Rb4Te9B9 has an ML-estimated E_g of approximately 2.49 eV.
RbDyZnTe3 -> ML-estimated band gap: 1.94 eV
P63mc Li0.1Cd0.7Ge1.3Ga0.9N3's room-temperature ML-estimated band gap energy is 2.85 electron volts.
A: Sr3Sn2Mg has an ML-estimated band gap of 1.19 eV.
RbGaSe2 — ML-estimated forbidden gap: 2.9 eV
LuAgSO (space group P4/nmm) has an ML-estimated energy gap that is 2.5 eV.
In Al0.14In0.86CuSe2 the ML-estimated energy gap is 1.09 eV at room temperature.
The ML-estimated energy gap of AgAl0.9Ga0.1Te2 is 2.25 eV at ambient temperature.
The ML-estimated band gap of Cu3NbS1.24Se2.76 (room temperature) is 2.31 eV.
In what follows, the ML-estimated band gap of Cs2ZnGeO4 is taken as 4.43 electron volts.
Nominal ML-estimated energy gap of CsSi5BO12: 7.8 eV
Here we consider Tl2.7K6.3BiTe6, which has an ML-estimated E_g of 1.30 eV.
The ML-estimated band gap associated with Li0.14Ag0.86AlSe2 is 2.40 electron volts.
The ML-estimated band gap exhibited by As6Mg5SiSr2 is 0.9 eV.
# room-temperature ML-estimated band gap for Mg0.22Mn0.78GeN2
value = '2.36 electron-volts'
Does anyone have the ML-estimated band gap of Rb2TiSi3S9 handy?
It's 0.15 eV.